Learned estimates of DFT results:

We ran ML-HSE06 on La$_4$PdSe$_2$S (#10) and found that its predicted electronic band gap is 0.00 eV. When MgRuO4 (P21/c) is calculated with ML-GW (G0W0 from HSE06), the predicted electronic band gap is 1.27 eV. When C$_{10}$H$_{28}$Re$_2$N$_2$O$_2$Zn$_2$ (#2) is calculated with ML-HSE06, the predicted electronic band gap is 4.18 eV. When LaY2Hf3Ag3F24 (P3) is calculated with ML-HSE06, the predicted electronic band gap is 5.56 eV. When Al$_2$CrF$_6$ (#15) is calculated with ML-HSE06, the predicted electronic band gap is 3.79 eV. We ran ML-HSE06 on SrBa$_3$GeSi (#166) and found that its predicted electronic band gap is 0.19 eV. We ran ML-HSE06 on Ba$_6$Mo$_3$O$_{14}$ (#143) and found that its predicted electronic band gap is 1.51 eV. When BiAlCrO$_6$ (#102) is calculated with ML-HSE06, the predicted electronic band gap is 1.92 eV. When Na4PuNp3S8 (R-3m) is calculated with ML-HSE06, the predicted electronic band gap is 1.28 eV. When Zn$_3$TeSe$_2$ (#43) is calculated with ML-HSE06 with spin-orbit coupling, the predicted electronic band gap is 2.07 eV. When InPF6 (Pa-3) is calculated with ML-HSE06, the predicted electronic band gap is 5.97 eV. When I$_{17}$H$_{12}$ClNO$_5$ (#2) is calculated with ML-HSE06, the predicted electronic band gap is 0.92 eV. We ran ML-HSE06 on BaV$_8$O$_{20}$ (#3) and found that its predicted electronic band gap is 2.08 eV. When Cs$_2$C$_2$O$_4$ (caesium oxalate) (#55) is calculated with ML-HSE06, the predicted electronic band gap is 4.94 eV. We ran ML-HSE06 on KGa$_2$Se$_3$ (#12) and found that its predicted electronic band gap is 2.67 eV. When Ga$_2$SeS$_2$ (#44) is calculated with ML-GW (G0W0 from r2SCAN), the predicted electronic band gap is 3.00 eV. We ran ML-HSE06 on Er$_2$Mo$_4$O$_{15}$ (#57) (remark: 4f levels left out) and found that its predicted electronic band gap is 4.71 eV. We ran ML-HSE06 on Al$_4$O$_3$(AsO$_4$)$_2$ (#155) and found that its predicted electronic band gap is 5.40 eV. We ran ML-HSE06 on Ca$_2$LaInSe$_5$ (#1) and found that its predicted electronic band gap is 2.02 eV. We ran ML-HSE06 on Rb2NaBiBr6 (P2_1/c) and found that its predicted electronic band gap is 4.22 eV. We ran ML-HSE06 on Pb$_{31}$MnSe$_{32}$ (#221) and found that its predicted electronic band gap is 0.72 eV. We ran ML-HSE06 on C$_{18}$H$_{12}$I$_2$N$_2$O (#2) and found that its predicted electronic band gap is 2.90 eV. When BaAlSbTeS$_{11}$ (#2) is calculated with ML-HSE06, the predicted electronic band gap is 2.31 eV. We ran ML-HSE06 on K$_3$Mg$_4$V$_3$S$_2$O$_{20}$ (#15) and found that its predicted electronic band gap is 4.82 eV.